# ML estimates

| Formula | Theory | Remark | Mean coordination of the cations |
|---|---|---|---|
| glassy Si22.9Ta8.9O68.2 | ML-r2SCAN+rVV10 | a learned potential made the glass | 4.34 |